Rough figures, taken from calculations and perturbed at random

polar orthorhombic HfO2 (Pca21), nearest-neighbour configuration of Sc at a site normally held by Hf and one N atom in place of a host O atom; approximate HSE06; energy gain upon N_O(-1) + Sc_Hf(-1) → N_O–Sc_Hf(-2) -0.43 eV